# Estimates from a network trained on simulations

Calculations on interstitial H in Ag2ZnSiS4 in Pmn21 (in the growth that favours it most) with ML-r2SCAN with HSE06 band edges (remark: further charges may be stable) yield a formation energy (E_F = E_g/2) of 1.74 eV.
With ML-r2SCAN with HSE06 band edges, we obtain for Au on Se's site in Cu2Al2TeSe3 in C2 (in the growth that favours it most) (remark: further charges may be stable) a formation energy (E_F = E_g/2) of 1.78 eV.
Calculations on a Pb_Bi center in Bi6 Ca1 O20 V4 in P-1 (at the allowed chemical potentials that minimize its formation energy) with ML-r2SCAN with HSE06 band edges (remark: further charges may be stable) yield a formation energy (E_F = E_g/2) of 0.23 eV.
Calculations on Cs on Sn's site in Cs2BeSnSe4 in I-4 (in the growth that favours it most) with ML-r2SCAN+rVV10 with HSE06 band edges (remark: further charges may be stable) yield a formation energy (E_F = E_g/2) of 2.69 eV.
With an ML model of the study of a defect (r2SCAN, against HSE06's band edges), we obtain for a B_Ge center in Ge2 N6 Sr5 in C2/c (remark: further charges may be stable) a ΔE_f of the defect at midgap under optimal growth conditions for its formation of 1.52 eV.
With ML-r2SCAN with HSE06 band edges, we obtain for a N_O center in Ge1 O4 Sr2 in Pna2_1 (at the allowed chemical potentials that minimize its formation energy) (remark: further charges may be stable) a formation energy (E_F = E_g/2) of 2.18 eV.
Calculations on a H_i center in In1 N3 Si1 Sn1 in P6_3 (at the allowed chemical potentials that minimize its formation energy) with ML-r2SCAN with HSE06 band edges (remark: further charges may be stable) yield a formation energy (E_F = E_g/2) of 1.26 eV.
With an ML model of the study of a defect (r2SCAN, against HSE06's band edges, with one trapped carrier's self-interaction removed), we obtain for an In_Hf center in Hf1 O2 in P2_1/c (remark: further charges may be stable) a ΔE_f of the defect at midgap under optimal growth conditions for its formation of 0.13 eV.